1. KCaHgCl5 (C2/c): ML-r2SCAN+U+rVV10 formation energy -1.87 eV/atom
2. potassium calcium fluoride (Pnma), O$_{\mathrm{F}}$ defect: ML-r2SCAN with HSE06 band edges (remark: further charges may be stable) transition level above valence band (0/-1) 4.81 eV
3. P-3m1 ZrTe2(0001) on I-42m Ag2ZnSnS4(001): ML-r2SCAN+rVV10 (remark: this method failed a lab check) work of separation 0.41 J/m²
4. AlGeS (R-3m): ML-r2SCAN+rVV10 shear modulus 25.1 GPa
5. interface between crystalline W$_{3}$Y and HfO$_{2}$: ML-r2SCAN (remark: a learned potential made the glass) unrelaxed work of separation 3.68 J/m²
6. AlAs0.625P0.375/Si0.78125Ge0.125Sn0.09375 on Si0.5Ge0.5(001): ML-HSE06 + spin-orbit coupling (remark: this method failed a lab check) hole barrier from the first layer into the second -0.81 eV
7. CGeS$_{4}$ (I4$_{1}$/acd), evaluated at temperature T = 300 K: ML-r2SCAN+rVV10 isotopically pure lattice thermal conductivity 1.80 W/(m K)
8. Ac$_{2}$AlFeO$_{6}$ (P4/mbm): ML-r2SCAN+U hole mass 1.61 m_e
9. (001)-oriented Fe$_{3}$Sn$_{4}$V$_{3}$ surface (C2/m): ML-r2SCAN work function 4.68 eV
10. Na2PtCl6 (Fm-3m), (331) surface, from the bulk band edges: ML-HSE06 ionization energy 8.25 eV
11. a-La$_{0.73}$Si$_{0.27}$O$_{1.635}$: ML-r2SCAN (remark: a learned potential made the glass) estimated gap with tail states 4.20 eV
12. (100)-oriented Fe$_{4}$Ge$_{7}$Ti$_{4}$ surface (I4/mmm): an ML model of the study of adsorption in HSE06+D4 (starting from r2SCAN's structures) adsorption energy of H by HSE06+D4 -1.09 eV
13. Cl$_{3}$FNa$_{4}$ (Cmmm): ML-r2SCAN+rVV10 mean electron effective mass 0.46 m_e
14. LaVO$_{4}$ (010) on top of LiBr (100): ML-r2SCAN+rVV10 with HSE06 band edges valence offset (film less substrate) -1.60 eV
15. (100)-oriented GaNbS$_{4}$ surface (C2/m), from the bulk band edges: ML-HSE06 ionization energy 6.48 eV
16. MnPt (110)/SiGe (110) interface: ML-r2SCAN+rVV10 (remark: this method failed a lab check) work of separation 3.04 J/m²
17. stannite CdCu$_{2}$GeTe$_{4}$, Pt$_{\mathrm{Cu}}$ defect: ML-HSE06 (remark: further charges may be stable) transition level above valence band (+1/0) 0.29 eV
18. Be$_{2}$InN$_{5}$Si$_{2}$ (P321), evaluated at temperature T = 300 K: ML-r2SCAN isotopically pure lattice thermal conductivity 25.1 W/(m K)
19. K12BaCdBr16 (Pmmn): ML-HSE06 estimated band gap 4.86 eV
20. Sc2MgH2 (I4/mmm): ML-r2SCAN bulk modulus 66 GPa
21. ZnS–In$_{0.1875}$Al$_{0.375}$Ga$_{0.4375}$P heterointerface, coherently strained to (001)-oriented Zn$_{0.875}$Cd$_{0.125}$S: ML-HSE06 + spin-orbit coupling (remark: this method failed a lab check) hole barrier from the first layer into the second -1.00 eV
22. ML WS$_{2}$ supported on PdBi$_{2}$: ML-r2SCAN+rVV10 unrelaxed work of separation 0.34 J/m²
23. GaLiO$_{10}$Sb$_{2}$Te (P2$_{1}$2$_{1}$2$_{1}$): ML-r2SCAN mean lattice thermal conductivity with one isotope of each element at 300 K by the Boltzmann equation in r2SCAN 5.8 W/(m K)
24. a-Zn$_{0.52}$In$_{0.35}$Nb$_{0.13}$O$_{1.37}$: ML-r2SCAN+rVV10 (remark: a learned potential made the glass) Young's modulus 98 GPa